These calculated values have been blurred a little, so none is exact.

Q: What is the approximate DFT (r2SCAN) vacancy formation energy for Va_Ni-mediated Cr_Ni diffusion in nickel? A: 1.9 eV.
For the vacancy formation energy of Va_Pt-mediated Ag_Pt diffusion in platinum, approximate DFT (r2SCAN) yields about 0.26 eV.
Within approximate DFT (r2SCAN), the vacancy formation energy for Va_Cu-mediated Ge_Cu diffusion in copper comes to 1.29 eV.
For a system consisting of Cr migration by the vacancy mechanism in Al (Fm-3m, fcc, on Al's site, paired with a vacancy of Al) (remark: The lowest form has the vacancy as far from the guest as the definition allows, so they may repel, and be kept together only by the definition), the approximate DFT (r2SCAN) vacancy formation energy is about 0.74 eV.
Property: vacancy formation energy; system: Va_Pt-mediated Ag_Pt diffusion in platinum; approximate DFT (r2SCAN) value: 0.5 eV.
The approximate DFT (r2SCAN) functional places the vacancy formation energy for Va_Al-mediated In_Al diffusion in aluminium at about 0.8 eV.
Density functional theory with approximate DFT (r2SCAN) puts the vacancy formation energy for Va_Rh-mediated Al_Rh diffusion in metallic rhodium at 1.72 eV.
For the vacancy formation energy for Va_Ta-mediated W_Ta diffusion in bcc elemental tantalum, the approximate DFT (r2SCAN) value is about 3.4 eV.
The approximate DFT (r2SCAN) functional places the vacancy formation energy for Va_Rh-mediated Pd_Rh diffusion in metallic rhodium at about 1.6 eV.
If you need the vacancy formation energy for Va_Rh-mediated Co_Rh diffusion in metallic rhodium, approximate DFT (r2SCAN) gives about 2.14 eV.
Turning to Va_Ru-mediated Cr_Ru diffusion in elemental ruthenium, the approximate DFT (r2SCAN) vacancy formation energy amounts to about 2.6 eV.
The value we adopt for the approximate DFT (r2SCAN) vacancy formation energy of Va_Rh-mediated Cr_Rh diffusion in metallic rhodium is about 1.81 eV.
Q: What is the approximate DFT (r2SCAN) vacancy formation energy for Cr migration by the vacancy mechanism in Ta (Im-3m, bcc, on Ta's site, paired with a vacancy of Ta)? A: about 3.26 eV.
The table lists the approximate DFT (r2SCAN) vacancy formation energy for Va_Mo-mediated Zn_Mo diffusion in molybdenum as 3.45 eV.
Property: vacancy formation energy; system: Zr migration by the vacancy mechanism in Ni (Fm-3m, fcc, on Ni's site, paired with a vacancy of Ni); approximate DFT (r2SCAN) value: 1.37 eV.
